# Neural-network predictions for materials that may not exist (not first-principles results)

We ran ML-r²SCAN on yttrium scandium iron carbide (Y3Sc9Fe4C12) [C2/m] and found that its plasma frequency is 1.34 eV. When intermetallic BaIn [I4/mmm] is calculated with ML-r²SCAN, the plasma frequency is 2.80 eV. When intermetallic Ho8CoGa3 [P63mc] is calculated with ML-r²SCAN, the plasma frequency is 0.74 eV. When intermetallic Mg6PdGa2 [P-62m] is calculated with ML-r²SCAN, the plasma frequency is 5.49 eV. When zirconium titanium bismuth oxide (ZrTi2Bi8O) [I4/mcm] is calculated with ML-r²SCAN+rVV10, the plasma frequency is 3.28 eV. We ran ML-r²SCAN on intermetallic LiLa3Al2 [P4mm] and found that its plasma frequency is 2.32 eV. When Mg8Pd2Zn [R3m] is calculated with ML-r²SCAN, the plasma frequency is 5.67 eV. We ran ML-r²SCAN on intermetallic Sc2Ir3Ga [P-3m1] and found that its plasma frequency is 1.33 eV. When intermetallic Sr3Cu4Ga4 [Immm] is calculated with ML-r²SCAN, the plasma frequency is 4.33 eV. We ran ML-r²SCAN, from the Fermi surface on protactinium yttrium nitride (PaYN2) [R-3m] and found that its mean plasma frequency is 4.11 eV. When intermetallic PdAu6Al2 [C2/m] is calculated with ML-r²SCAN, the plasma frequency is 6.49 eV. We ran ML-r²SCAN on Y5C3As [Cmcm] and found that its plasma frequency is 0.78 eV. We ran ML-r²SCAN on Ca5GaSe8 [F-43m] and found that its plasma frequency is 1.38 eV. When intermetallic LuPb2 [I4/mmm] is calculated with ML-r²SCAN, the plasma frequency is 6.49 eV. When yttrium nickel iridium germanide (YNiIrGe2) [P4/nmm] is calculated with ML-r²SCAN, the plasma frequency is 4.04 eV. We ran ML-r²SCAN on intermetallic LiErMg2 [Fm-3m] and found that its plasma energy in r2SCAN is 4.51 eV.